{"compound": "Pm-3m YPd3(110) on Fm-3m Na2Te(110), fit 2", "method": "ML-r2SCAN+rVV10 with HSE06 band edges", "remark": "this method failed a lab check", "electron barrier [eV]": 0.90}
{"compound": "monoclinic Rb4SiGe3Te7Se", "space_group": "P2_1", "method": "ML-HSE", "electronic permittivity": 5.34}